Estimated by a model fitted to DFT

Calculations on the ZrTe<sub>2</sub>(0001)/ZrGe<sub>2</sub>(010) interface with ML-r2SCAN+rVV10 yield a work of separation of 1.06 J/m². Calculations on the LiTl(110)/MgCN<sub>2</sub>(01-12) interface with ML-r2SCAN+rVV10 (remark: this method failed a lab check: work of separation) yield a work of separation of 0.55 J/m².